ML-r2SCAN meta-GGA predicts that Sc4P3Se (Cmmm) has an electrical resistivity at 300 K of 15 μΩ cm.
ML-r2SCAN meta-GGA predicts that Nb5Sn3Co (P63/mcm) has an electrical resistivity at 300 K of 78 μΩ cm.